Machine-learning estimates, not calculations

Niobium on the aluminum site complexed with tin on the aluminum site in wurtzite AlN (P63mc, #186) was studied in surrogate HSE06 (remark: shallow levels aren't counted), where its transition level above valence band (+1/0) equals 4 eV.